| Formula | Space group | System | Functional | Remark | Result |
|---|---|---|---|---|---|
| (1 0 5) CaLaP surface | No. 139 | - | ML-r2SCAN+rVV10 | - | surface energy per unit area 0.91 J m-2 |
| largely disordered La on amorphous Al2O3 | - | - | ML-r²SCAN | a learned potential made the glass | unrelaxed W_sep 3.67 J m-2 |
| BL V2Te5 | - | - | ML-r2SCAN+rVV10 | this method failed a lab check | work of adhesion (Wad) 0.350 J m-2 |
| Sr2YInS5 | No. 36 | Y_Sr center | ML-r2SCAN with HSE06 band edges | further charges may be stable | (-/0) CTL above the VBM 2.77 eV |
| Cs2AgCl5 | No. 107 | - | ML-r2SCAN+rVV10 | - | ΔHf -1.45 eV atom⁻¹ |
| AlTiN | P3m1 | - | ML-r²SCAN | - | ΔHf -1.24 eV atom⁻¹ |
| BaHf0.75Ti0.25O3–Ca0.5Pb0.5Sn0.75Ge0.25O3 heterointerface on a (001) SrTiO3 substrate | - | - | an ML model of a dielectric-dependent hybrid + SOC | this method failed a lab check | VBO (BaHf0.75Ti0.25O3 relative to Ca0.5Pb0.5Sn0.75Ge0.25O3) -1.03 eV |
| BiGa7(BF4)8 | I-42m | - | ML-r²SCAN | - | conduction-band effective mass 2.9 mₑ |
| Cd5Te4Se | No. 156 | - | ML-r²SCAN | without LO-TO splitting | highest optical phonon frequency at Γ 185 cm⁻¹ |
| (01-15) MgAlSi6Ni8 surface | No. 166 | - | ML-r²SCAN | - | surface energy per unit area 1.34 J m-2 |
| YLa2Rh4Ga3 | No. 115 | - | ML-r²SCAN | - | free-carrier plasma frequency 3.15 eV |
| A15 Ta | - | Ca at infinite dilution | ML-r²SCAN | - | solution energy referenced to the solute's elemental chemical potential 2.79 eV |
| ML GeS contacted by CoSi2(111) | - | - | ML-r2SCAN+rVV10 with HSE06 band edges | this method failed a lab check | n-SBH 1.29 eV |
| In0.9375Ga0.0625P–Zn0.5Mg0.5Se0.8125Te0.1875 heterointerface on a (001) In0.5Al0.5As substrate | - | - | ML-HSE06 + SOC | this method failed a lab check | CBO (Zn0.5Mg0.5Se0.8125Te0.1875 relative to In0.9375Ga0.0625P) 0.57 eV |
| Ru(0001)/PbF2(111) | - | - | ML-r2SCAN+rVV10 | this method failed a lab check | separation work 0.93 J m-2 |
| (1110) Mg5Te3Se2 surface | No. 119 | from the bulk band edges | ML-r²SCAN | - | ionization potential (IP) 6.03 eV |
| BiInO3/KTaO3 on PrScO3(001) | - | - | an ML model of a dielectric-dependent hybrid + SOC | this method failed a lab check | VBO (BiInO3 relative to KTaO3) 0.71 eV |
| YVO4 | No. 88 | Zr_Y center | an ML model of the study of a defect (r2SCAN, against HSE06's band edges) | further charges may be stable | defect formation energy at mid-gap under the most favorable growth conditions -0.63 eV |
| Ni5Si3 | P41 | - | ML-r²SCAN | - | electrical resistivity at 300 K 40.2 μΩ cm |
| ML PdS2 contacted by Au(100) | - | - | ML-r2SCAN+rVV10 | - | unrelaxed work of adhesion 0.79 J m-2 |
| Al2SbSe4 | No. 11 | - | ML-r2SCAN+rVV10 | without LO-TO splitting | highest optical phonon frequency at Γ 416 cm⁻¹ |
| Ca0.5Pb0.5Zr0.5Hf0.5O3–PbHfO3 heterointerface on a (001) Ca0.5Pb0.5Zr0.5Hf0.5O3 substrate | - | - | an ML model of a dielectric-dependent hybrid + SOC | this method failed a lab check | CBO (PbHfO3 relative to Ca0.5Pb0.5Zr0.5Hf0.5O3) -1.30 eV |
| (1 0 -1) CrRh3Zn2 surface | No. 1 | - | ML-r²SCAN | - | E_vac − EF 4.41 eV |
| Ca2Pd4BiAs3 | No. 115 | - | ML-HSE | - | estimated VBM–CBM gap 0.00 eV |